Values estimated by a neural network.

ML-r2SCAN meta-GGA run on amorphous Zn₁₉.₇In₁₁.₇Hf₁₀.₅O₅₈.₂ (remark: a learned potential made the glass) finished: ε(0) = 16.2
ML-r2SCAN meta-GGA run on BCu₂Pd₂S₆ (space group I4/mcm, tetragonal) finished: plasma energy = 2.01 eV
ML-r2SCAN+rVV10 with HSE06 band edges run on Li₃Sb (100)/tetragonal BaTiO₃ (100) interface finished: valence band offset of the film with respect to the substrate = 3.56 eV
ML-r2SCAN+rVV10 run on Al (110) on top of YTaO₄ (010) (remark: this method failed a lab check) finished: interfacial work of separation = 0.70 J/m2
ML-r2SCAN+rVV10 run on bilayer NaHfPO₃F(OH) (remark: this method failed a lab check) finished: work of adhesion = 0.535 J/m2
ML-r2SCAN meta-GGA run on Al₈Ir (space group I4/mmm, tetragonal), neutral vacant aluminum site (Va_Al), at the Al-rich extreme finished: energy of formation = 0.26 eV
ML-r2SCAN+rVV10 run on amorphous Zr₁₉.₂Ta₁₀.₅Y₂.₂O₆₈.₁ (remark: a learned potential made the glass) finished: energy of formation from the elements = -3.46 eV per atom
an ML model of a dielectric-dependent hybrid+SOC run on NaSbO3/CaTiO3 on SrHf0.75Sn0.25O3(001) (remark: this method failed a lab check) finished: conduction band offset of the second layer with respect to the first layer = 1.54 eV
an ML model of a learned potential run on amorphous silicon-arsenic-tellurium-selenium (22 at.% Si, 7 at.% As, 45 at.% Te and 26 at.% Se) finished: mass per unit volume = 4.20 g/cc
ML-r2SCAN+rVV10 run on α-W (110) on top of LuVO₄ (110) (remark: this method failed a lab check) finished: interfacial work of separation = 1.95 J/m2
ML-HSE06+SOC run on GaAs0.625Sb0.375/AlAs on GaP(001) (remark: this method failed a lab check) finished: conduction band offset of the second layer with respect to the first layer = -0.28 eV
ML-r2SCAN meta-GGA run on Cs2KOsOF5 (space group P-1) finished: CBM effective mass = 28 m₀
ML-r2SCAN meta-GGA run on DyNi6Mg4 (space group P-6m2) finished: E_f = -0.18 eV per atom
an ML model of a dielectric-dependent hybrid+SOC run on β-Ga₁.₅Al₀.₅O₃/β-AlGa₀.₅In₀.₅O₃ heterojunction on a (2̄01) β-Al₀.₇₅Ga₁.₂₅O₃ substrate (remark: this method failed a lab check) finished: conduction band offset of the second layer with respect to the first layer = -0.14 eV
ML-r2SCAN meta-GGA run on Ge₂Mg₄PtRu₁₀Si₄ (space group P4/mbm, tetragonal) finished: shear elastic modulus = 97 GPa
ML-r2SCAN+rVV10 run on HoMnPS (space group P2₁/m, monoclinic) finished: bulk elastic modulus = 76 GPa
ML-DFT-LDA run on Pd₂Si₂Y (space group I4/mmm, tetragonal) finished: bulk elastic modulus = 159 GPa
ML-r2SCAN+rVV10 run on Hf₂Pt₆Se₁₀Te (space group P4/mmm, tetragonal) (remark: without LO-TO splitting) finished: maximum zone-center phonon frequency (no LO-TO splitting) = 266 cm^-1
ML-r2SCAN+rVV10 run on amorphous Sc₂₄.₃Hf₁₃.₁O₆₂.₆ (remark: a learned potential made the glass) finished: energy of formation from the elements = -3.77 eV per atom
ML-optB86b-vdW run on Ir₇Ni₂Os₃Zr₅ (space group P6₃/mmc, hexagonal) finished: E_f = -0.64 eV per atom
ML-HSE06 hybrid DFT run on BiGdO2Te (space group I4mm) finished: predicted VBM–CBM gap = 1.28 eV
ML-r2SCAN with HSE06's shift run on amorphous B₁₈.₆Y₁₄.₄P₄.₉O₆₂ (remark: a learned potential made the glass; this method failed a lab check) finished: predicted Tauc bandgap E_g = 6.69 eV
ML-r2SCAN+rVV10 run on Hf₂Ir₂La₄NiPd₂ (space group C2/m, monoclinic), (010) slab finished: work function Φ = 3.03 eV
ML-r2SCAN meta-GGA run on KCaSH (space group Pnma), (111) surface finished: VBM depth below vacuum = 4.05 eV